A fitted model's guesses for possibly hypothetical materials:

ML-r2SCAN+rVV10 run on LaMg3P3 (space group P4/nbm) finished: estimated derivative of the band gap with respect to ln V = 1.48 eV
ML-r2SCAN+SOC run on Sc2AsC6N11 (space group #147) finished: k-linear spin-splitting coefficient of the valence band = 0.0000 eV Å